Machine-learning estimates, not calculations

1. MnGa (001) on CoB (210): surrogate r2SCAN+rVV10 work of separation 4.16 J/m²
2. BaSnO3 (100) on Na2HgO2 (001): surrogate r2SCAN+rVV10 work of separation 0.97 J/m²
3. NaBr (110) on PbS (110): surrogate r2SCAN+rVV10 work of separation 0.71 J/m²
4. TiSi (001) on RuO2 (100): surrogate r2SCAN+rVV10 work of separation 3.8 J/m²